compound  symmetry  system  method  remark  result
Ba3 Ge1 Si5 Te4  P212121  native germanium interstitial (Ge(i)), at the defect's most favorable μ limit  ML-r2SCAN with HSE06 band edges  further charges may be stable  formation energy (EF = Eg/2) 1.61 eV
ordered Ba0.4Ca0.6O  R-3m  oxygen vacancy (V(O)), at the defect's most favorable μ limit  ML-r2SCAN with HSE06 band edges  further charges may be stable  formation energy (EF = Eg/2) -1.08 eV
Ca1 O9 Si3 Zr1  P-6c2  arsenic at the silicon position (As(Si)), at the defect's most favorable μ limit  ML-r2SCAN with HSE06 band edges  further charges may be stable  formation energy (EF = Eg/2) 1.30 eV
magnesium cyanamide  I-4m2  hydrogen in an interstitial position (H(i))  an ML model of the study of a defect (r2SCAN, against HSE06's band edges)  further charges may be stable  defect formation energy at mid-gap under the most favorable growth conditions 2.27 eV
Ge1 In1 O1 Se1  P21/c  selenium vacancy (V(Se)), at the defect's most favorable μ limit  ML-r2SCAN with HSE06 band edges  further charges may be stable  formation energy (EF = Eg/2) 1.22 eV
LaRhO3  Pnma  Hf on La's site, in the growth that favours it most  ML-r2SCAN with HSE06 band edges  further charges may be stable  formation energy (EF = Eg/2) 1.37 eV
Cu2InGa5As4S4  P-4m2  Sn on S's site, in the growth that favours it most  ML-r2SCAN+rVV10 with HSE06 band edges  further charges may be stable  formation energy (EF = Eg/2) 1.41 eV
Ag3Na3P2Te8  P21/c  Br on Te's site, in the growth that favours it most  ML-r2SCAN with HSE06 band edges  further charges may be stable  formation energy (EF = Eg/2) 1.13 eV
barium fluorochloride  Pnma  sulfur at the fluorine position (S(F)), at the defect's most favorable μ limit  ML-r2SCAN with HSE06 band edges  further charges may be stable  formation energy (EF = Eg/2) 1.98 eV
F1 Na5 O16 Pr4 Si4  I-4  phosphorus at the silicon position (P(Si)), at the defect's most favorable μ limit  ML-r2SCAN with HSE06 band edges  further charges may be stable  formation energy (EF = Eg/2) -0.59 eV
As2 Li1 S1 Sc3 Te1  P21/m  cobalt at the scandium position (Co(Sc)), at the defect's most favorable μ limit  ML-r2SCAN+rVV10 with HSE06 band edges  further charges may be stable  formation energy (EF = Eg/2) 1.57 eV
ordered Sn0.75Ge0.25O2  Immm  hydrogen in an interstitial position (H(i))  an ML model of the study of a defect (r2SCAN, against HSE06's band edges)  further charges may be stable  defect formation energy at mid-gap under the most favorable growth conditions -0.49 eV